ML-r2SCAN+rVV10 gives Ba2PdNiIn2 intermetallic in P-6m2, no. 187 a bulk modulus of 41.4 GPa. ML-r2SCAN meta-GGA gives AsCs5Mo4O16 in P1, no. 1 a bulk modulus of 20.7 GPa. ML-r2SCAN meta-GGA gives the (10-12) surface plane of lanthanum gallium tungsten oxide LaGaWO6 in P-31c, no. 163 an ionisation energy of 6.89 eV. ML-HSE06 on a learned potential's paths gives La migration by the vacancy mechanism in La2Te2O9 in P-1 (charge: 3, path: the easiest) an Em of 2.37 eV. ML-r2SCAN+rVV10 gives the (310) surface plane of P2Te in I-42m, no. 121 a γ_surf of 0.26 J/m^2. ML-r2SCAN+rVV10 predicts that double-layer Ni2AsSe2 (remark: this method failed a lab check) has an energy per unit area required to separate the layers of 0.415 J/m^2. ML-r2SCAN+rVV10 gives PdSnTe3 in C2/m a hole eff. mass of 0.68 m₀. ML-r2SCAN meta-GGA predicts that the (10-12) surface of Mg2Cu3Ge in P63/mmc has a workfunction of 3.85 eV. ML-r2SCAN meta-GGA gives the barium oxide Ba5O9 in Pmn2_1, no. 31 a bulk modulus of 63 GPa. ML-r2SCAN meta-GGA predicts that ErAg3Sc2S6 in C2/m has a me* of 1.04 m₀. ML-r2SCAN meta-GGA gives a neutral oxygen vacancy (V_O) in manganese iridium oxide Mn2IrO6 in P4_2/mnm, no. 136 (in the oxygen-rich limit) an E_f of 3.21 eV. ML-HSE06 hybrid DFT predicts that the (11-20) surface plane of yttrium manganese gallium sulfide Y3MnGaS7 in P6_3, no. 173 (from the bulk band edges) has an ionisation energy of 4.78 eV. ML-HSE06 hybrid DFT predicts that the (100) surface plane of GeMg3N4Sr in P4_2/m, no. 84 (from the bulk band edges) has an ionisation energy of 3.63 eV. ML-HSE06 hybrid DFT predicts that a native tellurium interstitial (Te_i) in S2Tb2Te in Immm, no. 71 (remark: further charges may be stable; 4f levels left out) has a (-1/0) defect level above the top of the valence band of 2.16 eV. ML-RPBE predicts that the (211) surface plane of As2Bi6GeHgRe3 in I4/mmm, no. 139 has a RPBE adsorption energy of H of -0.24 eV. ML-r2SCAN+rVV10 gives the (001) surface plane of lanthanum(II) chloride in I4/mmm, no. 139 a workfunction of 3.44 eV. ML-r2SCAN meta-GGA predicts that the nickel indium phosphide Ni5InP2 in Immm, no. 71 has an unscreened plasma frequency of 4.02 eV. ML-r2SCAN with hybrid band edges gives a B0.8Cr0.2O1.5/GaN stack (remark: a learned potential made the glass; this method failed a lab check) a conduction-band offset ΔEc (B0.8Cr0.2O1.5 relative to GaN) of 2.77 eV. ML-r2SCAN+rVV10 gives Sr(001)/PbWO4(001) (remark: this method failed a lab check) a reversible work per unit area to separate the interface into two free surfaces of 1.46 J/m^2. ML-r2SCAN+rVV10 with HSE06 band edges gives the CoSi(111) (P2_13)/GeTe(100) (Fm-3m) interface (remark: this method failed a lab check) a φBn of 0.41 eV. ML-HSE06+SOC predicts that In0.875Al0.125As0.6875P0.3125/In0.375Al0.125Ga0.5As (substrate: In0.125Al0.875Sb(001)) (remark: this method failed a lab check) has an Ec(In0.375Al0.125Ga0.5As) - Ec(In0.875Al0.125As0.6875P0.3125) of -0.08 eV. ML-r2SCAN meta-GGA gives the (010) surface plane of Ge2IrP3 in Cc, no. 9 an ionisation energy of 5.11 eV. an ML model of the study of adsorption in HSE06 (starting from r2SCAN's structures) predicts that the (10-10) surface plane of Sc3Rh2Ta3 intermetallic in P-62m, no. 189 has an Ead of O using HSE06 of -3.44 eV. ML-r2SCAN+rVV10 predicts that non-crystalline 50.3SnO2–17In2O3–32.7GeO2 (mol%) (remark: a learned potential made the glass) has a mass density (ρ) of 6.10 g/cm³.